| formula | theory | result |
|---|---|---|
| interface of AlSb₀.₇₅As₀.₂₅ with Al₀.₈₇₅In₀.₁₂₅Sb, (001) orientation, at the in-plane lattice constant of AlSb | ML-HSE06 + SOC | estimated Eg(In₀.₁₂₅Al₀.₈₇₅Sb) 1.44 eV |
| GaAs/Al0.9375Ga0.0625As0.8125P0.1875 on MgS0.6875Se0.3125(001) | ML-HSE06 + SOC | estimated Eg(Al₀.₉₃₇₅Ga₀.₀₆₂₅As₀.₈₁₂₅P₀.₁₈₇₅) 1.84 eV |